Estimated by a model fitted to DFT

* I-4 ZnAl2Te4(100) on I4/mmm Ba2ZrO4(001): surrogate r2SCAN+rVV10 work per unit area to separate the interface into two free surfaces 0.3 J m⁻²
* P-6m2 MoP(10-11) on P-4m2 Si3Ge(210) [diamond structure (310)]: surrogate r2SCAN+rVV10 (remark: this method failed a lab check: work of separation) work per unit area to separate the interface into two free surfaces 2.6 J m⁻²
* TiSi2(010) (Fddd) grown on In(110): surrogate r2SCAN+rVV10 work per unit area to separate the interface into two free surfaces 1.6 J m⁻²
* P21/m NbSe3(001) on Pnma NiSi(001): surrogate r2SCAN+rVV10 work per unit area to separate the interface into two free surfaces 1.8 J m⁻²